crystal  functional  remark  W_sep [J/m2]
P63/mmc Zn(0001) on P-3m1 Ge2Sb2Te5(0001)  ML-r²SCAN+rVV10  this method failed a lab check  0.48
orthorhombic LaOS(110)/cubic Si(100)  ML-r²SCAN+rVV10  this method failed a lab check  1.45
face-centered cubic Ac(111)/tetragonal Sr4As2O(001)  ML-r²SCAN+rVV10  this method failed a lab check  0.81
Cmcm ZrSi(010) on Fm-3m CdO(100)  ML-r²SCAN+rVV10  this method failed a lab check  1.92
cubic TiN(100)/tetragonal CoPt(001)  ML-r²SCAN+rVV10  this method failed a lab check  2.62
hexagonal LaCu2(10-11)/cubic TiN(100), lattice match 2  ML-r²SCAN+rVV10  this method failed a lab check  1.65
cubic CdSe(110)/rhombohedral CdCN2(01-12)  ML-r²SCAN+rVV10  this method failed a lab check  0.46
I41/a SrZnF4(001) on I4/mmm Ba2ZrO4(001)  ML-r²SCAN+rVV10  this method failed a lab check  1.05